Predictions of a model fitted to DFT for known or invented materials

Compound	Symmetry	Case	Functional	Remark	Result
BaZrP$_2$O$_8$(20$\bar{1}$) slab	C2/m	from the bulk band edges	ML-HSE06	-	VBM depth below vacuum 9.14 eV
InZn$_6$Ca$_2$	P$\bar{3}$m1	-	ML-r2SCAN	-	formation energy from the elements -0.25 eV per atom
In$_4$Ni$_3$	C2/m	Ni vacancy migration, path: the easiest	ML-r2SCAN on a learned potential's paths	-	migration energy 1.18 eV
β-gallia-type Ga$_2$O$_3$(100) with a Mg(0001) overlayer	-	-	ML-r2SCAN+rVV10	this method failed a lab check	work of interfacial separation per unit area 0.90 J/m²
monolayer BiOBr on Pt(110)	-	-	ML-r2SCAN+rVV10 with HSE06 band edges	this method failed a lab check	φ$_{Bn}$ -0.24 eV
Al0.875Ga0.125As0.625Sb0.375/In0.6875Ga0.3125As on InP(001)	-	-	ML-HSE06 + spin-orbit coupling	this method failed a lab check	valence band discontinuity ΔE$_v$ (positive if higher in the first layer) -0.08 eV
Rh2CuGa	P4/mmm	(112) surface	ML-RPBE	-	CO adsorption energy (RPBE) -1.94 eV
gallium(III) sulfide (Ga$_2$S$_3$)	P321	S$_{\mathrm{Ga}}$ defect, in the growth that favours it most	ML-r2SCAN+rVV10 with HSE06 band edges	further charges may be stable	formation energy for E$_F$ in the middle of the band gap 1.39 eV
Cu2CdSiTe3S	Cm	H on Te's site	ML-DD-RSH-CAM	further charges may be stable	trap level E$_t$ − E$_v$ (1+/0) 0.60 eV
NbH2 on BAs(001)	-	-	ML-r2SCAN	-	specific interfacial energy 1.06 J/m²
amorphous La$_{0.8}$Al$_{0.2}$O$_{1.5}$/Si gate stack	-	-	ML-r2SCAN with hybrid band edges	a learned potential made the glass; this method failed a lab check	electron barrier height 1.98 eV
tetragonal BaHfN$_2$(001) grown on cubic Si(110), lattice match 2	-	-	ML-r2SCAN+rVV10 with HSE06 band edges	-	valence band discontinuity ΔE$_v$ (positive if higher in the film) 0.11 eV
MnMgP$_3$(131) slab	Cmcm	-	ML-r2SCAN	-	adsorption energy E$_{ads}$ of H at the r2SCAN level -0.21 eV
Ga$_2$InAu$_2$	P6$_3$/mmc	-	ML-r2SCAN	-	intrinsic resistivity at 300 K 13.0 μΩ·cm
amorphous Fe71Ni14B9Al6	-	-	ML-r2SCAN	a learned potential made the glass	density 7.38 g/cm^3
a-SiO$_2$-La$_2$O$_3$-Al$_2$O$_3$ (molar ratio 71:15.5:13.5)	-	-	ML-r2SCAN	a learned potential made the glass	energy of formation -3.17 eV per atom
MgNiS	I4mm	(001) surface	ML-BEEF-vdW, on RPBE's structures	-	S adsorption energy (BEEF-vdW) -0.45 eV
AgZrB(10$\bar{1}$0) slab	P$\bar{3}$m1	-	ML-r2SCAN	-	surface energy σ 1.90 J/m²
PbRbPS$_4$(100) slab	Pnma	-	ML-r2SCAN+rVV10	-	VBM depth below vacuum 5.00 eV
trigonal Ho$_2$O$_2$Se(01$\bar{1}$1) grown on cubic ZrO$_2$(110)	-	-	ML-r2SCAN+rVV10 with HSE06 band edges	4f levels left out	valence band discontinuity ΔE$_v$ (positive if higher in the film) 2.12 eV
Pd contact on Ge(001)	-	-	ML-r2SCAN with HSE06 band edges	this method failed a lab check	φ$_{Bn}$ 0.63 eV
CuYBaTe$_2$Se	Cmcm	-	ML-r2SCAN+rVV10	-	effective mass (holes) 0.53 m₀
zirconium(IV) nitride (Zr$_3$N$_4$)	I$\bar{4}$3d	Cr$_{\mathrm{Zr}}$ defect	ML-HSE06	further charges may be stable	trap level E$_t$ − E$_v$ (0/1-) 0.39 eV
InTeSe(010) slab	P2$_1$/c	from the bulk band edges	ML-r2SCAN+rVV10	-	VBM depth below vacuum 5.09 eV